# Estimates from a network trained on simulations for known or invented materials

Crystal & Method & Remark & Result \\
\hline
InAs with an a-Zr$_{0.7}$Al$_{0.3}$O$_{1.85}$ overlayer & ML-r2SCAN with hybrid band edges & a learned potential made the glass; this method failed a lab check & conduction-band offset ΔE$_c$ (insulator relative to the semiconductor) 3.1 eV \\
CuZn(110)/BaSO$_4$(100) interface & ML-r2SCAN+rVV10 & this method failed a lab check & ideal work of separation (W$_{sep}$) 0.4 J/m^2 \\